These calculated values have been blurred a little, so none is exact.

Result for Cu as an interstitial at the interface of AlAs on GaAs(001) (0.78×10¹⁴ per cm²), approximate r2SCAN level, segregation energy (from the interior of AlAs): about 0.1 eV.
What does approximate r2SCAN give for the segregation energy (from the interior of Ge) of phosphorus occupying Ge or Si lattice sites at the interface of germanium on (110)-oriented silicon (0.8×10¹⁴ cm⁻²)? -0.12 eV.
Using approximate r2SCAN, we find that the segregation energy (from the interior of Ge) for Bi substituting for Ge or Si at the interface between Si0.5Ge0.5 and the Ge(001) substrate (1.55×10¹⁴ cm⁻²) (remark: the alloy is an ordered stand-in) is about -0.08 eV.
If approximate r2SCAN is used for the Al0.25Ga0.75As/GaAs(001) heterostructure with an interfacial As atom replaced by Bi (1.56×10¹⁴ cm⁻²), the resulting segregation energy (from the interior of GaAs) is about 0.0 eV.
The approximate r2SCAN segregation energy (from the interior of Si) for substitutional Pb on Ge or Si sites at the Si0.75Ge0.25/Si(110) interface (0.6×10¹⁴ cm⁻²) (remark: the alloy is an ordered stand-in) is 0.01 eV.
